ML-r2SCAN gives Y2Rh2Co (No. 127) a states at the Fermi level of 0.447 per eV per atom.
ML-r2SCAN predicts that La2MnRh5B2 (No. 127) has a reflectance (dip in reflectance) of 44.7 %.